Predictions of a model fitted to DFT for possibly hypothetical materials

| Compound | Symmetry | System | Theory | Remark | Result |
|---|---|---|---|---|---|
| Th5Fe19P12 | C2/m | - | ML-r²SCAN | - | resistivity times mean free path along worst axis 74 ×10⁻¹⁶ Ω m² |
| S16H4F10Pd4 | P-1 | - | ML-r2SCAN+rVV10 | - | transverse sound speed 1.66 km/s |
| Au2Pb/InAlP2(001) metal-semiconductor junction | - | - | ML-r2SCAN with HSE06 band edges | this method failed a lab check | hole barrier 0.90 eV |
| MgV3O7 | Pmmn | - | ML-HSE06 | - | lead of parallel spins over the best other order -5 meV per magnetic atom |
| Sr4Sb2O | I4/mmm | - | ML-DD-r2SCANH with spin-orbit coupling | - | excess of the least direct gap over the band gap by DD-r2SCANH 0.058 eV |
| ScGaP2 | I-42d | P vacancy, in the growth that favours it most | ML-r2SCAN with HSE06 band edges | further charges may be stable | formation energy with Fermi level at valence band top (charge +2) 1.12 eV |
| BaCo2O4 | I41/a | - | ML-r²SCAN | - | electron polaron mass 7.7 m_e |
| BaZn2Sn2O7 | I4/mmm | - | ML-r²SCAN | - | vibrational free energy (100 K) 55.1 meV/atom |
| RhIn6Bi2 | Amm2 | - | ML-r2SCAN+rVV10 | - | resistivity times mean free path along best axis 15.2 ×10⁻¹⁶ Ω m² |
| CdSbCl5 | C2/c | - | ML-HSE06 | - | estimated band gap with spin-orbit coupling 3.96 eV |
| Sr3Y2Al | P-3m1 | - | ML-r²SCAN | - | rms Fermi velocity 2.44 ×10⁵ m/s |
| Ti4NiInC2 | P-6m2 | - | ML-r²SCAN | - | reflectance (450 nm) 48.9 % |